Estimates, from a fitted model

# ML-estimated Debye characteristic temperature [K]
I-43m Al12Cd17 236
TbHfNbVFe 243
Mg2SnGe2 235
Ga0.4Pd0.6Te2 187
P4/nmm GeSi1.71S0.29 426
Os2CaSe5 196
GeCoCuSi 428
SnBRu 377